## C₈H₂₀I₂Se₉ [C2/c, No. 15]
ML-r2SCAN + SOC results
k-linear spin-splitting coefficient of the valence band: 0.0000 eV Å